{"formula": "BaPd3Ag2", "sg": "P6/mmm, No. 191", "xc": "ML-r2SCAN", "worst-axis ρ_0λ [×10⁻¹⁶ Ω m²]": 27.2}